Neural-network predictions for possibly hypothetical materials

Within ML-r²SCAN, a PtZn/ZrO2 gate stack (remark: a learned potential made the glass) is found to have a unrelaxed work of separation of 1.4 J/m².
Within ML-r²SCAN with HSE06's shift, glassy Sb-Se-Ge-Te (29 at.% Se, 10 at.% Ge and 9 at.% Te, balance Sb) (remark: a learned potential made the glass; this method failed a lab check) is found to have an estimated Tauc gap of 0.5 eV.
Within ML-HSE, a substitutional nitrogen impurity at the oxygen site in MgO6P2 (C2/c, No. 15) (remark: further charges may be stable) is found to have a transition level above valence band (+1/0) of 0.4 eV.
Within ML-r²SCAN, Ba3KO12Ta4(110) (Im-3m, No. 229) is found to have a work function of 2.7 eV.
Within ML-r²SCAN+rVV10, amorphous Zr34Al28Si25B13 oxide (remark: a learned potential made the glass) is found to have a formation energy of -3.2 eV/atom.
Within ML-r²SCAN with HSE06's shift, glassy strontium silicon aluminum oxide (Sr0.48Si0.29Al0.23O1.405) (remark: a learned potential made the glass; this method failed a lab check) is found to have an estimated Tauc gap of 5.6 eV.
Ba4Ca3Ga2N8Sn (C2/m, No. 12) was studied in ML-DD-RSH-CAM with spin-orbit coupling, where its estimated band gap equals 2.8 eV.
orthorhombic PtSi(101) with an orthorhombic MoGe2(100) overlayer was studied in ML-r²SCAN+rVV10 (remark: this method failed a lab check), where its work of separation equals 2.8 J/m².
Within ML-r²SCAN, PdCoO2 on AlGaSb2(110) is found to have an interface energy of -3.2 J/m².
NbSi2 on β-Ga2O3(001) was studied in ML-r²SCAN with HSE06 band edges (remark: this method failed a lab check), where its electron barrier equals 0.4 eV.
a Na(110) coating on Ta3N5(110) was studied in ML-r²SCAN+rVV10 with HSE06 band edges, where its electron barrier equals 0.0 eV.
Within ML-r²SCAN+rVV10, glassy zirconium aluminum yttrium lanthanum oxide (Zr0.56Al0.21Y0.13La0.1O1.78) (remark: a learned potential made the glass) is found to have a density of 5.2 g/cm³.
Within ML-r²SCAN+rVV10, tetragonal MnF2(100) with a cubic LiZn(100) overlayer (remark: this method failed a lab check) is found to have a work of separation of 1.0 J/m².
AuMnTe4 (P1, No. 1) was studied in ML-r²SCAN, where its shear modulus equals 13 GPa.
Within ML-HSEsol, O4SnSr2 (Cmce, No. 64) is found to have a formation energy of -2.6 eV/atom.
Y and W on each other's sites in Y6WO12 (R-3) (charge: 0) was studied in ML-r²SCAN, where its energy to exchange two nearby atoms equals 1.7 eV.
Sr on Ag's site in AgIn5S8 (F-43m) was studied in ML-r²SCAN with HSE06 band edges (remark: further charges may be stable), where its transition level above valence band (+1/0) equals 0.9 eV.
Within ML-GGA-PBEsol, CuPdRhSe4 (Imma, No. 74) is found to have a shear modulus of 35 GPa.
Within ML-r²SCAN+rVV10, glassy silicon hafnium boron oxide (Si0.53Hf0.39B0.08O1.96) (remark: a learned potential made the glass) is found to have a Young's modulus of 78 GPa.
A substitutional tellurium impurity at the arsenic site in As2MgSr2 (Cmc2_1, No. 36) was studied in ML-HSE (remark: further charges may be stable), where its transition level above valence band (+1/0) equals 1.8 eV.
CrCs3S4 (R3m, No. 160) was studied in ML-optB86b-vdW, where its formation energy equals -1.0 eV/atom.
Within ML-r²SCAN, the (010) surface of Au3TaSe2S2 (Pmn21) is found to have an ionization energy of 5.7 eV.
Within ML-r²SCAN, quasi-harmonic to first order, CaSrF4 (Cmc21) is found to have a mean linear thermal expansion at 300 K by r2SCAN of 18 10⁻⁶/K.
GaP0.4375Sb0.5625/InAs on InP(110) was studied in ML-HSE06 + SOC (remark: this method failed a lab check), where its hole barrier from the first layer into the second equals 0.1 eV.